{"compound": "LiZnRhF6", "space_group": "P42nm", "system": "(110) surface", "method": "ML-r2SCAN meta-GGA", "valence band maximum below the vacuum level [eV]": 7.14}
{"compound": "Sr2SF2", "space_group": "No. 164", "method": "ML-HSE06 hybrid DFT", "estimated band gap Eg [eV]": 4.70}
{"compound": "(Y,Mo)Ox-inserted amorphous SiO2/HfO2 (inserted cations: 75% Y, 25% Mo)", "method": "ML-r2SCAN meta-GGA", "remark": "a learned potential made the glass; this method failed a lab check; the HfO2 is largely crystalline", "Vt shift [V]": -0.318}
{"compound": "CdZnGe2As4", "space_group": "I-4", "method": "ML-r2SCANh", "remark": "without LO-TO splitting", "highest optical phonon frequency at Γ [1/cm]": 273}
{"compound": "ZnMoO3", "space_group": "No. 15", "method": "ML-r2SCAN+U and HSE06", "electronic contribution to the dielectric constant": 6.08}
{"compound": "Nb4C2AsP", "space_group": "No. 187", "method": "ML-DFT (PBEsol)", "intrinsic resistivity at 300 K [uOhm cm]": 19.8}
{"compound": "SrZrO3/BaTi0.75Ge0.25O3 on NdScO3(001)", "method": "an ML model of a dielectric-dependent hybrid + spin-orbit coupling", "remark": "this method failed a lab check", "barrier height for holes going from SrZrO3 to BaTi0.75Ge0.25O3 [eV]": -0.77}
{"compound": "K24Sn5C5N20", "space_group": "C2/m", "method": "ML-HSE06 hybrid DFT", "estimated band gap Eg [eV]": 1.63}